{"compound": "TaPo4", "space_group": "P-3", "method": "ML-DFT-r2SCAN", "density ρ [g cm⁻³]": 9.8}
{"compound": "CoFe4K4As5", "space_group": "P4/n", "method": "ML-DFT-r2SCAN", "density ρ [g cm⁻³]": 4.17}
{"compound": "Al3Cd2Hg12Au16Hf2Ir10", "space_group": "C2/m", "method": "ML-DFT-r2SCAN", "density ρ [g cm⁻³]": 16.0}
{"compound": "Lu3PO7", "space_group": "Cmcm", "method": "ML-DFT-r2SCAN", "density ρ [g cm⁻³]": 8.94}
{"compound": "MoV28Ta3C32", "space_group": "P4/mmm", "method": "ML-DFT-r2SCAN", "density ρ [g cm⁻³]": 6.99}
{"compound": "Co5Zr13Ge10", "space_group": "P4/mmm", "method": "ML-DFT-r2SCAN", "density ρ [g cm⁻³]": 7.49}
{"compound": "FeAsS3", "space_group": "R3c", "method": "ML-DFT-r2SCAN", "density ρ [g cm⁻³]": 3.82}
{"compound": "Co2CdZnBr8", "space_group": "C2221", "method": "ML-r2SCAN+U+rVV10", "density ρ [g cm⁻³]": 4.47}